Surrogate-model predictions

At the ML-hybrid DFT (HSE06) level, the Lu_Zr–W_Zr center in monoclinic ZrO₂ (P2₁/c, No. 14) (remark: shallow levels aren't counted) shows a (0/−1) charge transition level above the VBM of 3.73 eV.

At the surrogate hybrid DFT (HSE06) level, the Al_Si–Fᵢ center in 4H-SiC (remark: shallow levels aren't counted) shows a (0/−2) charge transition level above the VBM of 1.59 eV.

According to ML-estimated hybrid DFT (HSE06), the N_O–Naᵢ center in monoclinic HfO₂ (P2₁/c, No. 14) (remark: shallow levels aren't counted) has a (+3/0) charge transition level above the VBM of 1.46 eV.

According to estimated hybrid DFT (HSE06), the V_Al–V_Al center in wurtzite AlN (remark: shallow levels aren't counted) has a (−2/−3) charge transition level above the VBM of 3.07 eV.